ML-r2SCAN+rVV10 predicts that rhombohedral NaScO2(0001) deposited on tetragonal SnO2(100) (remark: this method failed a lab check) has a work of separation of 0.6 J m⁻².
ML-r2SCAN+rVV10 predicts that orthorhombic Ni2Si(100) deposited on tetragonal Ga2Te5(101) (remark: this method failed a lab check) has a work of separation of 2.0 J m⁻².
ML-r2SCAN+rVV10 gives orthorhombic Nb2C(100) deposited on cubic GeTe(110) (remark: this method failed a lab check) a work of separation of 2.7 J m⁻².
ML-r2SCAN+rVV10 gives hexagonal SrIn2P2(0001) deposited on trigonal La2O3(0001) (remark: this method failed a lab check) a work of separation of 0.9 J m⁻².
ML-r2SCAN+rVV10 gives tetragonal AgInS2(110) deposited on cubic ScPd3(111) (remark: this method failed a lab check) a work of separation of 2.1 J m⁻².
ML-r2SCAN+rVV10 gives orthorhombic PtGe2(101) deposited on trigonal Pd3P2S8(0001) (remark: this method failed a lab check) a work of separation of 0.4 J m⁻².
ML-r2SCAN+rVV10 predicts that hexagonal V2AlC(0001) deposited on hexagonal Nb3S4(10-10) (remark: this method failed a lab check) has a work of separation of 2.9 J m⁻².
ML-r2SCAN+rVV10 predicts that Fm-3m MgO(100) on C2/m Al2O3(100) (remark: this method failed a lab check) has a work of separation of 1.9 J m⁻².
ML-r2SCAN+rVV10 gives cubic PdAs2(110) deposited on cubic Co(111) (remark: this method failed a lab check) a work of separation of 2.8 J m⁻².
ML-r2SCAN+rVV10 predicts that W(110) [Im-3m] deposited on orthorhombic LaBO3(100) (remark: this method failed a lab check) has a work of separation of 1.5 J m⁻².
ML-r2SCAN+rVV10 predicts that trigonal SnS2(0001) deposited on cubic CrN(100) (remark: this method failed a lab check) has a work of separation of 0.9 J m⁻².
ML-r2SCAN+rVV10 predicts that cubic Nb(110) deposited on cubic NbIr3(100) (remark: this method failed a lab check) has a work of separation of 6.1 J m⁻².
ML-r2SCAN+rVV10 gives hexagonal Re(0001) deposited on monoclinic TiS3(001) (remark: this method failed a lab check) a work of separation of 2.5 J m⁻².
ML-r2SCAN+rVV10 gives monoclinic YTaO4(010) deposited on rhombohedral InSe(0001) (remark: this method failed a lab check) a work of separation of 0.3 J m⁻².
ML-r2SCAN+rVV10 predicts that cubic Ir(100) deposited on cubic LaAlO3(100), fit 2 (remark: this method failed a lab check) has a work of separation of 1.9 J m⁻².
ML-r2SCAN+rVV10 gives cubic Mo3Ga(100) deposited on rhombohedral Al2O3(0001) (remark: this method failed a lab check) a work of separation of 2.0 J m⁻².
ML-r2SCAN+rVV10 predicts that tetragonal TiAlN2(001) [rock salt (100)] deposited on hexagonal Ru(0001) (remark: this method failed a lab check) has a work of separation of 3.6 J m⁻².
ML-r2SCAN+rVV10 predicts that P213 CoSi(100) on F-43m BAs(110) (remark: this method failed a lab check) has a work of separation of 1.8 J m⁻².
ML-r2SCAN+rVV10 gives R3m KNO3(11-20) on Cmce Ba2PdF6(100) (remark: this method failed a lab check) a work of separation of 0.6 J m⁻².
ML-r2SCAN+rVV10 predicts that cubic Ag(100) deposited on cubic AlAs(110) (remark: this method failed a lab check) has a work of separation of 1.1 J m⁻².
ML-r2SCAN+rVV10 predicts that orthorhombic Ag3Sn(100) deposited on orthorhombic KNbO3(010) (remark: this method failed a lab check) has a work of separation of 0.6 J m⁻².
ML-r2SCAN+rVV10 gives tetragonal SnO(001) deposited on monoclinic SnNb2O6(001) (remark: this method failed a lab check) a work of separation of 0.4 J m⁻².
ML-r2SCAN+rVV10 predicts that tetragonal Ca4Sb2O(001) deposited on cubic HfO2(111) (remark: this method failed a lab check) has a work of separation of 0.7 J m⁻².
ML-r2SCAN+rVV10 gives cubic TiNiSn(100) deposited on HfO2(110) [Pca21] (remark: this method failed a lab check) a work of separation of 1.8 J m⁻².
ML-r2SCAN+rVV10 predicts that tetragonal TiAl3(101) deposited on hexagonal ZnO(0001)B, fit 2 (remark: this method failed a lab check) has a work of separation of 3.4 J m⁻².
ML-r2SCAN+rVV10 gives cubic Ge(110) deposited on TiO2(110) [P42/mnm] (remark: this method failed a lab check) a work of separation of 0.8 J m⁻².
ML-r2SCAN+rVV10 predicts that tetragonal CaHCl(001) deposited on cubic PbS(100) (remark: this method failed a lab check) has a work of separation of 0.3 J m⁻².
ML-r2SCAN+rVV10 gives cubic RuAl(110) deposited on rhombohedral MoS2(0001) (remark: this method failed a lab check) a work of separation of 1.4 J m⁻².
ML-r2SCAN+rVV10 predicts that tetragonal CoPt(001) deposited on cubic TiN(100) (remark: this method failed a lab check) has a work of separation of 2.5 J m⁻².
ML-r2SCAN+rVV10 gives cubic TbHg(100) deposited on cubic Si(110), fit 3 (remark: this method failed a lab check) a work of separation of 3.0 J m⁻².
ML-r2SCAN+rVV10 predicts that cubic KHgF3(100) deposited on orthorhombic RuAl2(101) (remark: this method failed a lab check) has a work of separation of 3.5 J m⁻².
ML-r2SCAN+rVV10 gives P213 RhSi(111) on Cmm2 V2MoO8(010) (remark: this method failed a lab check) a work of separation of 2.1 J m⁻².